Machine-learning estimates, not calculations

compound & theory & remark & result \\
\hline
WB2(0001)/CoSn2(101) interface & surrogate r²SCAN+rVV10 & - & ideal work of separation (W_sep) 3.46 J/m2 \\
Cmcm ZrSi2(010) on P4/mmm K2PtCl4(201) & surrogate r²SCAN+rVV10 & this method failed a lab check: work of separation & ideal work of separation (W_sep) 1.66 J/m2 \\
V3Sn(110)/Co2FeAl(110) interface & surrogate r²SCAN+rVV10 & - & ideal work of separation (W_sep) 5.02 J/m2 \\
F-43m AlAs(111)A on P-3m1 Ge2As2Te5(0001) & surrogate r²SCAN+rVV10 & - & ideal work of separation (W_sep) 0.58 J/m2 \\
PtSb(10-10)/Zr2Ni(101) interface & surrogate r²SCAN+rVV10 & - & ideal work of separation (W_sep) 3.1 J/m2 \\
P-6m2 MoP(10-10) on C2/m In2Si2O7(110) & surrogate r²SCAN+rVV10 & this method failed a lab check: work of separation & ideal work of separation (W_sep) 0.85 J/m2 \\
Li(111)/K(111) interface & surrogate r²SCAN+rVV10 & - & ideal work of separation (W_sep) 0.41 J/m2 \\
V(110)/B(10-11) interface & surrogate r²SCAN+rVV10 & this method failed a lab check: work of separation & ideal work of separation (W_sep) 5.19 J/m2 \\
TaNi3(001)/SrTiO3(110) interface & surrogate r²SCAN+rVV10 & this method failed a lab check: work of separation & ideal work of separation (W_sep) 1.58 J/m2 \\
ZrPtGe(001)/V3Sn(111) interface & surrogate r²SCAN+rVV10 & - & ideal work of separation (W_sep) 4.19 J/m2 \\
I4/mmm NbGa3(101) on P63/mcm Nb5N6(10-12) & surrogate r²SCAN+rVV10 & - & ideal work of separation (W_sep) 2.7 J/m2 \\
NbSe2(0001)/PtSi(100) interface & surrogate r²SCAN+rVV10 & - & ideal work of separation (W_sep) 1.15 J/m2 \\
Ru5Si3(110)/Tm(0001) interface & surrogate r²SCAN+rVV10 & - & ideal work of separation (W_sep) 4.34 J/m2 \\
LiZn(111)/LaZn(110) interface & surrogate r²SCAN+rVV10 & - & ideal work of separation (W_sep) 1.43 J/m2 \\
CdZnTe2(100) [zincblende (110)]/NaCl(110) interface & surrogate r²SCAN+rVV10 & - & ideal work of separation (W_sep) 0.23 J/m2 \\
Ag(001) on B-ended MgB2(0001) (aluminium diboride structure) & surrogate r²SCAN+rVV10 & this method has passed no lab check, and failed one on pairs that react & separation work 2.73 J/m2 \\
ZrB2(10-11)/PdSi(011) interface & surrogate r²SCAN+rVV10 & - & ideal work of separation (W_sep) 2.73 J/m2 \\
ZrS(001)/Ti3Al(10-10) interface & surrogate r²SCAN+rVV10 & - & ideal work of separation (W_sep) 2.33 J/m2 \\
Pm-3m FeCo(110) on Fm-3m AgBr(100) & surrogate r²SCAN+rVV10 & this method failed a lab check: work of separation & ideal work of separation (W_sep) 1.28 J/m2 \\
Ti(0001) on W2C(111) (ζ-Fe2N structure) & surrogate r²SCAN+rVV10 & this method has passed no lab check, and failed one on pairs that react & separation work 5.14 J/m2 \\
Pm-3m VTc(110) on R-3m KSmS2(10-14) & surrogate r²SCAN+rVV10 & this method failed a lab check: work of separation & ideal work of separation (W_sep) 1.61 J/m2 \\
MgAg(100)/Mo5Si3(100) interface & surrogate r²SCAN+rVV10 & - & ideal work of separation (W_sep) 2.64 J/m2 \\
V(100)/BaNb4O6(001) interface & surrogate r²SCAN+rVV10 & - & ideal work of separation (W_sep) 3.73 J/m2 \\
CrO2(110)/TiSi(001) interface & surrogate r²SCAN+rVV10 & - & ideal work of separation (W_sep) 2.9 J/m2 \\
Ti2AlC(0001)/Bi2Te2Se(0001) interface & surrogate r²SCAN+rVV10 & this method failed a lab check: work of separation & ideal work of separation (W_sep) 2.4 J/m2 \\
LaInO3(110)/ZnGeN2(010) interface & surrogate r²SCAN+rVV10 & - & ideal work of separation (W_sep) 1.92 J/m2 \\
GeSb2Te4(0001)/hexagonal MoTe2(0001) interface & surrogate r²SCAN+rVV10 & - & ideal work of separation (W_sep) 0.27 J/m2 \\
Sr2ZnN2(001)/Pb2O3(100) interface & surrogate r²SCAN+rVV10 & - & ideal work of separation (W_sep) 1.03 J/m2 \\
Ca(111)/CuS(0001) interface & surrogate r²SCAN+rVV10 & - & ideal work of separation (W_sep) 4.5 J/m2 \\
Mo(110)/Ru2Si(010) interface & surrogate r²SCAN+rVV10 & - & ideal work of separation (W_sep) 5.22 J/m2 \\
HfIr3(100)/V(110) interface & surrogate r²SCAN+rVV10 & - & ideal work of separation (W_sep) 6.58 J/m2 \\
Tb2O2Te(103)/InP(110) interface & surrogate r²SCAN+rVV10 & - & ideal work of separation (W_sep) 0.69 J/m2 \\